Estimates for ideal, clean interfaces

Calculations on P63/mmc Lu(0001) on Pnma Ni2Si(001) with surrogate r2SCAN+rVV10 yield an ideal work of separation of 4.11 J/m^2.